Machine-learning estimates, not calculations

With surrogate HSE06, we obtain for the Li interstitial immediately neighbouring the V_Ga defect in monoclinic Ga2O3 a pair binding energy at total charge -2 of 2.84 eV. With surrogate HSE06, we obtain for one Ta atom in place of a host B atom and Ge on the B sublattice side by side in cubic BAs (space group F-43m) a binding energy of the neutral pair of 0.07 eV.